Task: estimate the ML-r2SCAN+rVV10 with HSE06 band edges result for the tetragonal TiAlN2 (110) [rock salt (100)]/cubic C (111) interface (remark: this method failed a lab check).
Answer: barrier height ΦBn 4.42 eV

Task: estimate the ML-DFT-r2SCAN result for the (110) surface of Mg2SeTe (Pmmn).
Answer: ionization potential (IP) 5.36 eV